Surrogate-model predictions

ML-estimated r2SCAN+rVV10 predicts that In(101) [I4/mmm] on top of ScPO4(100) [I41/amd] (remark: this method failed a lab check: work of separation) has a work of separation (WoS) of 0.4 J/m2.

ML-estimated r2SCAN+rVV10 gives ScNi2(110) [Fd-3m] on top of AgYTe2(100) [P-421m] (remark: this method failed a lab check: work of separation) a work of separation (WoS) of 2 J/m2.